Machine-learning estimates, not calculations

Q: What does ML-predicted r2SCAN+rVV10 give for a film of PtCoO2(11-20) [R-3m] on CuNbO3(110) [C2/m] (remark: this method failed a lab check: work of separation)?
A: The work of separation is 1.63 J m-2.

Task: estimate the ML-predicted r2SCAN+rVV10 result for a film of In(101) [I4/mmm] on Cu3Au(111) [Pm-3m].
Answer: work of separation 2.05 J m-2

Q: What does ML-predicted r2SCAN+rVV10 give for Fm-3m PaN(100) on P-3m1 SrMg2Sb2(0001) (remark: this method failed a lab check: work of separation)?
A: The work of separation is 1.15 J m-2.

Q: What does ML-predicted r2SCAN+rVV10 give for a film of Ti3O(10-11) [P-31c] on LiCl(100) [Fm-3m] (remark: this method failed a lab check: work of separation)?
A: The work of separation is 0.7 J m-2.

Q: What does ML-predicted r2SCAN+rVV10 give for a film of Bi(01-12) [R-3m] on NbN(100) [Fm-3m]?
A: The work of separation is 1.04 J m-2.

Q: What does ML-predicted r2SCAN+rVV10 give for a film of LaRu2(111) [Fd-3m] on Ta(111) [Im-3m]?
A: The work of separation is 3.88 J m-2.

Task: estimate the ML-predicted r2SCAN+rVV10 result for a film of AgScO2(0001) [R-3m] on Rb2Se(111) [Fm-3m].
Answer: work of separation 1.48 J m-2

Task: estimate the ML-predicted r2SCAN+rVV10 result for the interface between Cu3Au(111) and NbB(111) (remark: this method has passed no lab check, and failed one on pairs that react).
Answer: work of separation 3.34 J m-2

Q: What does ML-predicted r2SCAN+rVV10 give for a film of ScPtSb(110) [F-43m] on YNiSb(110) [F-43m]?
A: The work of separation is 3.17 J m-2.

Task: estimate the ML-predicted r2SCAN+rVV10 result for P63/mmc Dy(10-10) on Fm-3m YN(100) (remark: this method failed a lab check: work of separation).
Answer: work of separation 1.72 J m-2

Task: estimate the ML-predicted r2SCAN+rVV10 result for P42/mnm IrO2(110) on Fm-3m AgCl(100) (remark: this method failed a lab check: work of separation).
Answer: work of separation 1.2 J m-2

Q: What does ML-predicted r2SCAN+rVV10 give for the interface between CuZn(110) and MgAl2O4(001) (remark: this method failed a lab check: a work of adhesion's change between two substrates)?
A: The work of separation is 0.59 J m-2.

Task: estimate the ML-predicted r2SCAN+rVV10 result for a film of In(101) [I4/mmm] on NbFeSb(110) [F-43m] (remark: this method failed a lab check: work of separation).
Answer: work of separation 1.86 J m-2

Q: What does ML-predicted r2SCAN+rVV10 give for Fm-3m Cu(111) on Pa-3 MgSe2(110) (remark: this method failed a lab check: work of separation)?
A: The work of separation is 1.59 J m-2.

Q: What does ML-predicted r2SCAN+rVV10 give for a film of V2C(110) [Pbcn] on TiGa3(112) [I4/mmm]?
A: The work of separation is 3.87 J m-2.

Q: What does ML-predicted r2SCAN+rVV10 give for a film of NbN(10-11) [P-6m2] on SrCN2(01-12) [R-3m] (remark: this method failed a lab check: work of separation)?
A: The work of separation is 1.6 J m-2.

Q: What does ML-predicted r2SCAN+rVV10 give for a film of FePt(100) [P4/mmm] on TaSi2(0001) [P6422]?
A: The work of separation is 4.43 J m-2.

Task: estimate the ML-predicted r2SCAN+rVV10 result for a film of InS(100) [Pnnm] on LaCuOS(001) [P4/nmm].
Answer: work of separation 0.77 J m-2

Task: estimate the ML-predicted r2SCAN+rVV10 result for Pm-3m TbZn(100) on Pm-3m YPd3(100).
Answer: work of separation 3.81 J m-2

Task: estimate the ML-predicted r2SCAN+rVV10 result for a film of CrB4(101) [Pnnm] on InGaP2(100) [P-4m2] [zincblende (110)] (remark: this method failed a lab check: work of separation).
Answer: work of separation 1.64 J m-2

Q: What does ML-predicted r2SCAN+rVV10 give for a film of Hf5Te4(110) [I4/m] on CuBSe2(110) [I-42d] (remark: this method failed a lab check: work of separation)?
A: The work of separation is 0.73 J m-2.

Task: estimate the ML-predicted r2SCAN+rVV10 result for I41/amd ScPO4(110) on Pnma LaBO3(011).
Answer: work of separation 0.57 J m-2

Task: estimate the ML-predicted r2SCAN+rVV10 result for a film of MoO3(100) [Pnma] on Li3N(11-20) [P6/mmm].
Answer: work of separation 1.66 J m-2

Task: estimate the ML-predicted r2SCAN+rVV10 result for P63/mmc ZrNi3(0001) on P42/nmc HfO2(100) (remark: this method failed a lab check: work of separation).
Answer: work of separation 1.67 J m-2